Machine-learning estimates, not calculations

Within ML-predicted r2SCAN+rVV10, P4/mmm BaNb4O6(001) on Cmcm LaRh(010) is found to have a work of separation of 1.51 J m-2.
Within ML-predicted r2SCAN+rVV10, Fd-3m YIr2(111) on P63/m PrBr3(10-10) (remark: this method failed a lab check: work of separation) is found to have a work of separation of 1.01 J m-2.
an YPt3(100)/LaTe(100) junction was studied in ML-predicted r2SCAN+rVV10, where its work of separation equals 2.82 J m-2.
a Mo(110)/CoGe(001) junction was studied in ML-predicted r2SCAN+rVV10, where its work of separation equals 4.34 J m-2.
R-3m B6As(01-12) on Pmc21 AlGaN2(110) [wurtzite (10-10)] was studied in ML-predicted r2SCAN+rVV10, where its work of separation equals 2.92 J m-2.
an Al(111)/Mo5Si3(100) junction was studied in ML-predicted r2SCAN+rVV10, where its work of separation equals 3.8 J m-2.
Within ML-predicted r2SCAN+rVV10, a bcc W(110)/Zr2Ni(211) junction is found to have a work of separation of 4.97 J m-2.
Within ML-predicted r2SCAN+rVV10, C2/m CuAl(001) on I4/m Ba2CaWO6(110) (remark: this method failed a lab check: work of separation) is found to have a work of separation of 1.56 J m-2.